Machine-learning estimates, not calculations

InGaAs2 (P-4m2), migration of interstitial Hf, ordered zinc-blende, charge +2 by surrogate r2SCAN → kinetic barrier to long-range diffusion 1.15 eV
TiO2 (P42/mnm), interstitial Hf, q = +2, rutile by estimated r2SCAN → long-range migration barrier 1.85 eV
ZnTe (F-43m), Cr migration by the interstitial mechanism, zinc-blende, charge 0 by surrogate r2SCAN → activation energy for migration 0.57 eV
tetragonal ZrO2, Ga_i [+3] by ML-predicted HSE06 → migration barrier 1.66 eV
BN (F-43m), Co migration by the interstitial mechanism, zinc-blende, charge 0 by ML-estimated r2SCAN → migration energy 0.78 eV
HfO2 (P21/c), B_Hf-V_Hf pair, q = -5, monoclinic by ML-HSE06 → activation energy for migration 2.42 eV
SiC, Ru_i, q = +4, 4H by ML-predicted r2SCAN → migration barrier 2.87 eV
YOF, 0 state of Fe(i), rhombohedral by estimated r2SCAN → long-range migration barrier 1.65 eV
GaN (P63mc), Cl hopping via vacancies, wurtzite, on N's site, paired with a vacancy of N, charge +1 by ML-r2SCAN → energy barrier for diffusion (excluding formation) 4.41 eV
C, Zn_i, q = +2, diamond-cubic by estimated r2SCAN → activation energy for migration 1.17 eV
Si (Fd-3m), fluorine hopping via vacancies, diamond-cubic, on Si's site, paired with a vacancy of Si, charge 0 by surrogate HSE06 → hopping barrier for long-range diffusion 2.33 eV
HfSiO4 (I41/amd), migration of interstitial Pd, zircon-type, charge +1 by estimated r2SCAN → energy barrier for diffusion (excluding formation) 0.47 eV
Al2O3 (R-3c), migration of interstitial Ru, corundum, charge +4 by ML-predicted HSE06 → migration energy 4.19 eV
zinc-blende GaP, F interstitial with charge +1 by surrogate HSE06 → migration energy 1.96 eV
CaF2 (Fm-3m), Ge_Ca with a neighbouring V_Ca carrying total charge 0, fluorite-type by estimated r2SCAN → activation energy for migration 2.02 eV
Ga2O3, Pt atom at an interstitial site in the +4 charge state, β-phase by ML-estimated r2SCAN → long-range migration barrier 1.5 eV